Estimated by a model fitted to DFT

Compound  Theory  Remark  Work of separation [J/m²]
Sr2NI(11-20) with a Pt2Si(101) overlayer  estimated r2SCAN+rVV10  this method failed a lab check: work of separation  1.36
Ir(111)/calcite-structured MgCO3(10−14)  estimated r2SCAN+rVV10  this method failed a lab check: a work of adhesion's change between two substrates  0.59
Zn3Mo2O9(001) with a CuGaSe2(101) overlayer  estimated r2SCAN+rVV10  -  0.6
TiO2(101) (P42/mnm) with a TiSb2(112) overlayer  estimated r2SCAN+rVV10  this method failed a lab check: work of separation  1.35